BL Ti₂PS₂ by ML-r2SCAN+rVV10 (remark: this method failed a lab check) → interfacial work of separation 0.371 J/m2
bilayer NbTe₂ in the 1T phase by ML-r2SCAN+rVV10 (remark: this method failed a lab check) → interfacial work of separation 0.394 J/m2
bilayer LuCrTe4 by ML-r2SCAN+rVV10 (remark: this method failed a lab check) → interfacial work of separation 0.377 J/m2
bilayer YPt3 by ML-r2SCAN+rVV10 (remark: this method failed a lab check) → interfacial work of separation 0.424 J/m2
BL InTe by ML-r2SCAN+rVV10 (remark: this method failed a lab check) → interfacial work of separation 0.229 J/m2
bilayer BiSe2O5(OH) by ML-r2SCAN+rVV10 (remark: this method failed a lab check) → interfacial work of separation 0.300 J/m2
BL Nb₃WSe₈ by ML-r2SCAN+rVV10 (remark: this method failed a lab check) → interfacial work of separation 0.371 J/m2
BL SnCPH₃O₃ by ML-r2SCAN+rVV10 (remark: this method failed a lab check) → interfacial work of separation 0.205 J/m2
BL NiSc₂Se₆ by ML-r2SCAN+rVV10 (remark: this method failed a lab check) → interfacial work of separation 0.364 J/m2
BL GaI₃ by ML-r2SCAN+rVV10 (remark: this method failed a lab check) → interfacial work of separation 0.174 J/m2
BL (BrO)₂SO₄ by ML-r2SCAN+rVV10 (remark: this method failed a lab check) → interfacial work of separation 0.209 J/m2
BL Na₂Pt(OH)₆ by ML-r2SCAN+rVV10 (remark: this method failed a lab check) → interfacial work of separation 0.620 J/m2
bilayer Nb2NS2 by ML-r2SCAN+rVV10 (remark: this method failed a lab check) → interfacial work of separation 0.369 J/m2
bilayer TaSe2Br2 by ML-r2SCAN+rVV10 (remark: this method failed a lab check) → interfacial work of separation 0.231 J/m2
BL NbTe₃ by ML-r2SCAN+rVV10 (remark: this method failed a lab check) → interfacial work of separation 0.409 J/m2
BL VSbSe₄ by ML-r2SCAN+rVV10 (remark: this method failed a lab check) → interfacial work of separation 0.307 J/m2
two-layer CdCl₂ (bulk space group 164) by ML-r2SCAN+rVV10 (remark: this method failed a lab check) → interfacial work of separation 0.181 J/m2
BL TiTeSe by ML-r2SCAN+rVV10 (remark: this method failed a lab check) → interfacial work of separation 0.331 J/m2
BL HfVS₄ by ML-r2SCAN+rVV10 (remark: this method failed a lab check) → interfacial work of separation 0.314 J/m2
BL TaAlSe₃ by ML-r2SCAN+rVV10 (remark: this method failed a lab check) → interfacial work of separation 0.292 J/m2
BL GaTe by ML-r2SCAN+rVV10 (remark: this method failed a lab check) → interfacial work of separation 0.232 J/m2
BL TaRhSe₄ by ML-r2SCAN+rVV10 (remark: this method failed a lab check) → interfacial work of separation 0.341 J/m2
bilayer Ca2CuO2I2 by ML-r2SCAN+rVV10 (remark: this method failed a lab check) → interfacial work of separation 0.254 J/m2
BL Ta₂NiTe₄ by ML-r2SCAN+rVV10 (remark: this method failed a lab check) → interfacial work of separation 0.364 J/m2